## Ca0.5Pb0.5ZrO3/Ba0.5Sr0.5Zr0.75Hf0.25O3 on BiScO3(001)
an ML model of a dielectric-dependent hybrid+SOC results
remark: this method failed a lab check
conduction band discontinuity ΔE_c (positive if higher in the second layer): -0.3 eV

## SrSn0.75Ti0.25O3/SrTiO3 on Ba0.5Ca0.5TiO3(001)
an ML model of a dielectric-dependent hybrid+SOC results
remark: this method failed a lab check
conduction band discontinuity ΔE_c (positive if higher in the second layer): -1.2 eV

## PbHfO3/Pb0.5Ca0.5ZrO3 heterostructure (substrate: BaSn0.5Ti0.5O3(001))
an ML model of a dielectric-dependent hybrid+SOC results
remark: this method failed a lab check
conduction band discontinuity ΔE_c (positive if higher in the second layer): 1.4 eV

## β-Ga0.75Al1.25O3/β-Ga1.5Al0.5O3 heterostructure (substrate: β-In0.25Ga1.75O3(010))
an ML model of a dielectric-dependent hybrid+SOC results
remark: this method failed a lab check
conduction band discontinuity ΔE_c (positive if higher in the second layer): -0.8 eV